β-AlxIn1−xGaO3 (x = 0.5)–β-Al0.25In0.5Ga1.25O3 heterointerface on a (010) β-Al1.5In0.5O3 substrate / an ML model of a dielectric-dependent hybrid + spin-orbit coupling (remark: this method failed a lab check) / conduction band discontinuity ΔEc (positive if higher in β-Al0.25In0.5Ga1.25O3): -0.2 eV